| Compound | Space group | Case | Method | Remark | Result |
|---|---|---|---|---|---|
| tetragonal Ti2CdCl4 | I4_1/a, tetragonal | - | ML-DD-r2SCANH with spin-orbit coupling | - | predicted band gap 2.64 eV |
| tetragonal Y5Zn6Bi5Te2 | I4/mcm, tetragonal | - | ML-r2SCAN | - | bulk modulus 59 GPa |
| triclinic ScHfC2N5 | P-1, triclinic | neutral nitrogen vacancy defect, N-rich | ML-r2SCAN | - | E_f 2.87 eV |
| ZrPdBe | Cmcm | (111) surface | ML-r2SCAN | - | surface formation energy 1.94 J m-2 |
| triclinic AgAsO3 | P-1, triclinic | neutral oxygen vacancy defect, O-rich | ML-r2SCAN | - | E_f 1.45 eV |
| wolframite-type ZnWO4 | - | vanadium substituting for zinc | ML-HSE06 | further charges may be stable | (0/1+) level relative to the valence band maximum 3.47 eV |
| BaHf0.75Ti0.25O3/KTaO3 on AgTa0.75Nb0.25O3(001) | - | - | an ML model of a dielectric-dependent hybrid + SOC | this method failed a lab check | valence band offset ΔE_v (positive if lower in the second layer) 0.06 eV |
| In0.0625Ga0.9375As0.6875Sb0.3125/AlAs heterojunction grown on AlP(001) | - | - | ML-HSE06 + SOC | this method failed a lab check | conduction band offset ΔE_c (positive if lower in the first layer) -0.24 eV |
| monoclinic BaSc2WN6O22 | C2/c, monoclinic | - | ML-r2SCAN | - | electronic contribution to the dielectric constant from r2SCAN 2.77 |
| Y3Ge5 on 4H-SiC(0001) | - | - | ML-r2SCAN with HSE06 band edges | this method failed a lab check | electron barrier height 1.18 eV |
| rhombohedral KLi3B4O8 | R-3, rhombohedral | - | ML-r2SCAN | without LO-TO splitting | highest-frequency Γ mode without LO–TO splitting 1460 cm⁻¹ |
| tetragonal KTiCd5 | P4/nmm, tetragonal | - | ML-r2SCAN | - | shear modulus μ 13.9 GPa |
| amorphous Ga83Sb17 oxide | - | - | ML-r2SCAN with HSE06's shift | a learned potential made the glass; this method failed a lab check | predicted optical gap E_opt from Tauc extrapolation 3.13 eV |
| NbAs(001) grown on Mo2B(101) | - | - | ML-r2SCAN+rVV10 | this method failed a lab check | ideal work of separation (W_sep) 4.91 J m-2 |
| SrF2(111) grown on YPtSb(110) | - | - | ML-r2SCAN+rVV10 | this method failed a lab check | ideal work of separation (W_sep) 0.73 J m-2 |
| monoclinic Al12PdRhAu4 | C2, monoclinic | (100) facet | ML-r2SCAN | - | vacuum work function 4.48 eV |